| crystal | method | ρ [g/cm3] |
|---|---|---|
| amorphous 32.5Y2O3·43.7SiO2·23.8MgO | an ML model of a learned potential | 4.07 |